1. Cu alloyed with In (T = 900 K): ML-r2SCAN ΔG_seg (bulk → GB) -0.54 eV
2. Sn2Te5 [C2/m], (001) surface: ML-r2SCAN electron work function 4.73 eV
3. amorphous Co74B20Hf6: ML-r2SCAN (remark: a learned potential made the glass) material density 9.14 g/cc
4. Sn3CoY3 [C2/m]: ML-r2SCAN ω_p 1.66 eV